ML estimates for real and hypothetical materials:

ML-r2SCAN+U run on FeCa2O3Br (P4/nmm), T = 300 K finished: phonon thermal conductivity = 4 W/(m·K)